Wherever a method is named below, the value is a machine-learned estimate of what it would give, not a calculation or measurement. Some random noise has been added.

System: an overlayer of Sn(100) on B-ended ZrB2(0001) (aluminium diboride structure) with 5.3e14 C atoms per square centimetre at the buried interface (remark: not checked against measurements); functional: estimated r2SCAN; relaxed adhesion energy (work per area to split the interface, minimized over which surface keeps the impurity): 0.8 J/m².
The estimated r2SCAN relaxed work of separation (cost per unit area of detaching the film, with the impurity on the more favourable face) for the Pt(111)/ZnO(11-20) (wurtzite structure) interface after the addition of 2.3 atoms of C per square nanometre (remark: not checked against measurements) is 1.40 J/m2.
The estimated r2SCAN result for the segregation energy (best interface site versus semiconductor bulk, negative values favour pile-up) of S on a host lattice site at the plane of contact between La (fcc) and Ge(110) (remark: an idealized interface) is -3.8 eV.
Note that the estimated r2SCAN segregation energy for the Ag_i defect at the junction of Zr2Si and SiGe(110) (remark: an idealized interface) is -2.2 eV.
The value we adopt for the estimated r2SCAN relaxed work of separation of an interface holding Si at an areal density of 9.4 nm^-2 between Ir(001) and Pd2Si(10-11) (Fe2P structure) (remark: not checked against measurements) is 2.29 J/m².
If you need the neutral-pair binding energy for wurtzite AlN with one Li atom in place of a host Al atom sitting right next to a single Al interstitial, estimated HSE06 gives about 8.3 eV.
Next is Sc2Pt on Si(110) with Zn occupying one Si site at the interface (remark: an idealized interface), where estimated r2SCAN puts the interface segregation energy at about -1.86 eV.
With the estimated HSE06 functional, the association energy (energy released on pairing, with all species neutral) for the Co_Ti substitutional defect next to the Pd interstitial in SrTiO3 works out to 3.4 eV.
Checked the estimated HSE06 pair binding energy (energy of the isolated neutral defects minus that of the neutral pair) for the nearest-neighbour configuration of Ni on the Si sublattice and a single Ge vacancy in SiGe (F-43m) and got about 1.2 eV.
For Rh(001) deposited over F impurities at 7.1e14 cm⁻² on β-gallia-type Ga2O3(100) (remark: not checked against measurements), the impurity-modified work of separation expected from estimated r2SCAN is 0.1 J/m².
Note that the estimated r2SCAN+rVV10 work of separation (relaxed, with the impurity staying on whichever surface gives the lower energy) for the W(110)/rock salt-type NaF(001) interface with 0.58 ML of O (remark: this method failed a lab check: a work of adhesion's change between two substrates) is 0.4 J/m².
[estimated HSE06] The binding energy (drop in energy from two distant neutral defects to one neutral pair) for monolayer MoTe2 containing one C atom adsorbed on the sheet and an extra Ru atom on the monolayer as nearest neighbours is 0.3 eV.
When the Te4V cluster in germanium after capturing the Hf_i defect (remark: all defects neutral) is treated with estimated HSE06, the interstitial trapping energy is 1.26 eV.
Applied to an extra Au atom between lattice sites and Ru substituting for Zn in adjacent positions in the ZnS (F-43m) lattice, estimated HSE06 gives the neutral-state binding energy as about 2.6 eV.
For RuO2(101) (rutile structure) coated with Au(111), with an amount of C equivalent to 1/2 ML at the boundary (remark: not checked against measurements), we find the estimated r2SCAN relaxed work of separation to be 0.1 J/m².
The table lists the estimated HSE06 neutral-pair binding energy for Nb substituting for Ge as a nearest neighbour of Cu at a site normally held by Ge in SiGe (F-43m) as about 1.1 eV.
